Estimated by a model fitted to DFT

Interstitial vanadium diffusion in monoclinic ZrO2 (P21/c) (q=+2) was studied in estimated DFT-r2SCAN, where its migration barrier equals 2.75 eV. Interstitial H (H_i) diffusion in GaN (q=-1) was studied in ML-estimated DFT-r2SCAN, where its migration barrier equals 1.7 eV. Within surrogate DFT-HSE06, migration of the Re_In–V_In pair in bixbyite In2O3 (Ia-3) (q=+1) is found to have a migration barrier of 3.39 eV. Within ML-DFT-r2SCAN, interstitial Pd (Pd_i) diffusion in orthorhombic YF3 (Pnma) (q=+2) is found to have a migration barrier of 1.85 eV. Within estimated DFT-r2SCAN, migration of the P_Mg–V_Mg pair in MgO (q=+1) is found to have a migration barrier of 2.99 eV. Migration of the Ta_Ca–V_Ca pair in fluorite-type CaF2 (Fm-3m) (q=-2) was studied in ML-estimated DFT-r2SCAN, where its migration barrier equals 2.46 eV. Interstitial Sn (Sn_i) diffusion in 4H-SiC (P63mc) (q=+1) was studied in surrogate DFT-HSE06, where its migration barrier equals 3.13 eV. Migration of the W_Si–V_Si pair in Si (q=0) was studied in ML-predicted DFT-HSE06, where its migration barrier equals 2.26 eV.